Predictions of a model fitted to DFT for materials that may not exist.

La<sub>3</sub>Ni<sub>2</sub>YbSn<sub>3</sub> intermetallic in P-62m
functional: ML-DFT-r2SCAN
product of resistivity and electron mean free path along the least favourable axis: 57 ×10⁻¹⁶ Ω m²

Cu3Te8 in R-3
functional: ML-DFT-r2SCAN
product of resistivity and electron mean free path along the least favourable axis: 21.1 ×10⁻¹⁶ Ω m²

Y<sub>2</sub>HfAl<sub>2</sub> intermetallic in Cmmm
functional: ML-DFT-r2SCAN
product of resistivity and electron mean free path along the least favourable axis: 33.6 ×10⁻¹⁶ Ω m²

Na3AmSb2 in P-3m1
functional: ML-DFT-r2SCAN
product of resistivity and electron mean free path along the least favourable axis: 95 ×10⁻¹⁶ Ω m²

Y<sub>2</sub>MgCo<sub>5</sub>C<sub>2</sub> (yttrium magnesium cobalt carbide) in P4/mbm
functional: ML-DFT-r2SCAN
product of resistivity and electron mean free path along the least favourable axis: 52 ×10⁻¹⁶ Ω m²

V23Mo6B3N36 in P-62m
functional: ML-DFT-r2SCAN
product of resistivity and electron mean free path along the least favourable axis: 98 ×10⁻¹⁶ Ω m²

Pr<sub>4</sub>PdTe<sub>2</sub>Se in P2/m
functional: ML-r2SCAN+rVV10
product of resistivity and electron mean free path along the least favourable axis: 41.7 ×10⁻¹⁶ Ω m²

ZrCo<sub>4</sub>Si<sub>2</sub> (zirconium cobalt silicide) in P4<sub>2</sub>/mnm
functional: ML-DFT-r2SCAN
product of resistivity and electron mean free path along the least favourable axis: 18.3 ×10⁻¹⁶ Ω m²

Ca<sub>3</sub>Pd<sub>2</sub>Al<sub>9</sub> intermetallic in Immm
functional: ML-DFT-r2SCAN
product of resistivity and electron mean free path along the least favourable axis: 26.8 ×10⁻¹⁶ Ω m²

Sr<sub>2</sub>PtSN in P4/mmm
functional: ML-r2SCAN+rVV10
product of resistivity and electron mean free path along the least favourable axis: 261 ×10⁻¹⁶ Ω m²

Ca<sub>2</sub>Al<sub>3</sub>Si<sub>4</sub> (calcium aluminum silicide) in P6<sub>3</sub>22
functional: ML-DFT-r2SCAN
product of resistivity and electron mean free path along the least favourable axis: 56 ×10⁻¹⁶ Ω m²

LuPt<sub>2</sub>Al<sub>3</sub> intermetallic in P6/mmm
functional: ML-DFT-r2SCAN
product of resistivity and electron mean free path along the least favourable axis: 19.9 ×10⁻¹⁶ Ω m²

Ca<sub>9</sub>Ag<sub>8</sub>Ge<sub>12</sub>Ru<sub>4</sub> in Imm2
functional: ML-DFT-r2SCAN
product of resistivity and electron mean free path along the least favourable axis: 72 ×10⁻¹⁶ Ω m²

La<sub>4</sub>Y<sub>6</sub>Be<sub>9</sub>Al<sub>17</sub>Ga<sub>2</sub> in P4/n
functional: ML-DFT-r2SCAN
product of resistivity and electron mean free path along the least favourable axis: 43.2 ×10⁻¹⁶ Ω m²

Hf<sub>18</sub>Sn<sub>6</sub>Pd<sub>2</sub>Au intermetallic in P-62m
functional: ML-DFT-r2SCAN
product of resistivity and electron mean free path along the least favourable axis: 70 ×10⁻¹⁶ Ω m²

La<sub>2</sub>AgMg<sub>4</sub>Al<sub>3</sub> intermetallic in P-4m2
functional: ML-DFT-r2SCAN
product of resistivity and electron mean free path along the least favourable axis: 26.6 ×10⁻¹⁶ Ω m²